Estimated by a model fitted to DFT

Calculations on the HoTe(100) (Fm-3m)/GaO2H(100) (Pnma) interface with surrogate r2SCAN+rVV10 (remark: this method failed a lab check: work of separation) yield a separation work of 0.7 J/m^2.
Calculations on the Fe(110) (Im-3m)/Rb2SnCl6(110) (Fm-3m) interface with surrogate r2SCAN+rVV10 (remark: this method failed a lab check: work of separation) yield a separation work of 1 J/m^2.
With surrogate r2SCAN+rVV10, we obtain for the Ag2F(01-11) (P-3m1)/PtGeSe(010) (Pca2_1) interface (remark: this method failed a lab check: work of separation) a separation work of 1 J/m^2.
Calculations on the Fe(110) (Im-3m)/Mo(100) (Im-3m) interface with surrogate r2SCAN+rVV10 yield a separation work of 4.5 J/m^2.
Calculations on the KCuO2(110) (Cmcm)/ZrO2(111) (Fm-3m) interface with surrogate r2SCAN+rVV10 yield a separation work of 0.4 J/m^2.
With surrogate r2SCAN+rVV10, we obtain for the Pm(0001) (P6_3/mmc)/Hf(10-11) (P6_3/mmc) interface a separation work of 2.7 J/m^2.
Calculations on P4/mbm Nb3B2(110) on Pnma ZrGe(110) with surrogate r2SCAN+rVV10 yield a separation work of 3.3 J/m^2.
Calculations on the Ti2GaN(10-11) (P6_3/mmc)/BeS(110) (F-43m) interface with surrogate r2SCAN+rVV10 (remark: this method failed a lab check: work of separation) yield a separation work of 1.1 J/m^2.
With surrogate r2SCAN+rVV10, we obtain for the Ti2InN(0001) (P6_3/mmc)/Ni2B(101) (I4/mcm) interface a separation work of 5.2 J/m^2.
With surrogate r2SCAN+rVV10, we obtain for the Mg(0001) (P6_3/mmc)/Mo5Si3(101) (I4/mcm) interface a separation work of 2.3 J/m^2.
Calculations on the GdVO4(100) (I4_1/amd)/ScAlN2(010) (Pmc2_1) [wurtzite (10-10)] interface with surrogate r2SCAN+rVV10 yield a separation work of 1.6 J/m^2.
Calculations on the Pd3B(110) (Pnma)/TiSi(210) (Pnma) interface with surrogate r2SCAN+rVV10 yield a separation work of 3.4 J/m^2.
Calculations on the Pb(100) (Fm-3m)/Ta2C(0001) (P-3m1) interface with surrogate r2SCAN+rVV10 yield a separation work of 2.5 J/m^2.
With surrogate r2SCAN+rVV10, we obtain for the Ag(100) (Fm-3m)/Rb2PtCl6(111) (Fm-3m) interface (remark: this method failed a lab check: work of separation) a separation work of 0.6 J/m^2.
Calculations on the LuRh2(100) (Fd-3m)/CaF2(110) (Fm-3m) interface with surrogate r2SCAN+rVV10 (remark: this method failed a lab check: work of separation) yield a separation work of 1.3 J/m^2.
Calculations on the YRh2(111) (Fd-3m)/Hf2S(0001) (P6_3/mmc) interface with surrogate r2SCAN+rVV10 yield a separation work of 3.7 J/m^2.
With surrogate r2SCAN+rVV10, we obtain for Pnma SrRuO3(100) on Cmce CoGe2(201) a separation work of 1.9 J/m^2.
Calculations on the InS(100) (Pnnm)/Cu3TaTe4(100) (P-43m) interface with surrogate r2SCAN+rVV10 yield a separation work of 0.4 J/m^2.
With surrogate r2SCAN+rVV10, we obtain for P63/mmc Ta4AlC3(0001) on Fm-3m KI(110) (remark: this method failed a lab check: work of separation) a separation work of 0.5 J/m^2.
Calculations on Be(0001) on V-ended VB2(0001) (aluminium diboride structure) with surrogate r2SCAN+rVV10 (remark: this method has passed no lab check, and failed one on pairs that react) yield an ideal work of separation (W_sep) of 4.8 J/m^2.
With surrogate r2SCAN+rVV10, we obtain for the Al(111) (Fm-3m)/Nb3Pt(100) (Pm-3n) interface a separation work of 3.8 J/m^2.
With surrogate r2SCAN+rVV10, we obtain for the FeNi(100) (P4/mmm)/AgInSe2(110) (I-42d) interface (remark: this method failed a lab check: work of separation) a separation work of 1.8 J/m^2.
Calculations on the YCu5(10-10) (P6/mmm)/Ge(100) (Fd-3m) interface with surrogate r2SCAN+rVV10 (remark: this method failed a lab check: work of separation) yield a separation work of 2.6 J/m^2.
Calculations on the MoSi2(001) (I4/mmm)/Ca3SiO(001) (Pnma) interface with surrogate r2SCAN+rVV10 (remark: this method failed a lab check: work of separation) yield a separation work of 1.5 J/m^2.
Calculations on the RbLuSe2(10-14) (R-3m)/TlAgTe(101) (Pnma) interface with surrogate r2SCAN+rVV10 yield a separation work of 0.5 J/m^2.
With surrogate r2SCAN+rVV10, we obtain for the RbCl(110) (Fm-3m)/Sb2Se3(100) (Pnma) interface a separation work of 0.2 J/m^2.
With surrogate r2SCAN+rVV10, we obtain for the HfO2(111) (Fm-3m)/RbLuSe2(11-20) (R-3m) interface a separation work of 0.9 J/m^2.
With surrogate r2SCAN+rVV10, we obtain for the Sb(0001) (R-3m)/TiSi2(001) (Fddd) interface a separation work of 1 J/m^2.
Calculations on the Sc5Si3(0001) (P6_3/mcm)/TlInS2(0001) (P6_3/mmc) interface with surrogate r2SCAN+rVV10 (remark: this method failed a lab check: work of separation) yield a separation work of 1.6 J/m^2.
With surrogate r2SCAN+rVV10, we obtain for the Pt(110) (Fm-3m)/PtO2(100) (Pnnm) interface (remark: this method failed a lab check: work of separation) a separation work of 2.8 J/m^2.
With surrogate r2SCAN+rVV10, we obtain for the W2C(111) (Pbcn)/InI(010) (Cmcm) interface (remark: this method failed a lab check: work of separation) a separation work of 1.6 J/m^2.
Calculations on P4/mmm TaRu(110) on P63/mmc Ti3AlC2(0001) with surrogate r2SCAN+rVV10 yield a separation work of 5 J/m^2.